| formula | symmetry | case | method | remark | result |
|---|---|---|---|---|---|
| LiUI₄Br₂ | C2/m, No. 12 | (001) face | ML-r2SCAN | - | ionization potential 6.67 eV |
| Cs₂SrPaTe₄ | P2/m, No. 10 | - | ML-r²SCAN+rVV10 | - | CBM effective mass 6.5 m₀ |
| Tb₄P₃ | I-43d, No. 220 | - | ML-r²SCAN, quasi-harmonic to first order | - | direction-averaged linear expansion coefficient α_L(300 K) computed with the r2SCAN functional 11.3 10⁻⁶/K |
| AgPO₃NH₃ | P2₁/c, No. 14 | (100) face, from the bulk band edges | ML-HSE06 | - | ionization potential 6.32 eV |
| amorphous Ti60Si40 oxide | - | - | ML-r2SCAN | a learned potential made the glass | ΔE_form -2.93 eV per atom |
| amorphous Si76Al24 oxynitride with 50% N | - | - | ML-r2SCAN | a learned potential made the glass | static dielectric constant 7.22 |
| amorphous Mg63Sb24Hf13 oxide | - | - | ML-r²SCAN+rVV10 | a learned potential made the glass | per-atom formation energy -2.66 eV per atom |
| Ti₁₆Sn₃VO₄₀ | P1, No. 1 | - | ML-r2SCAN | - | bulk elastic modulus 198 GPa |